# Learned estimates of DFT results for real and hypothetical materials (not simulated directly)

Formula & Space group & System & Functional & Remark & Result \\
\hline
rhombohedral Pb$_7$RhSb$_6$O$_{18}$ & R-3 & - & ML-r²SCAN & - & single-crystal elastic constant C13 24 GPa \\
Hf3SnO8 & P2 & Ni on Sn's site, in the growth that favours it most & ML-r2SCAN with HSE06 band edges & further charges may be stable & formation energy in the -1 charge state with the Fermi level at the valence band maximum 4.0 eV \\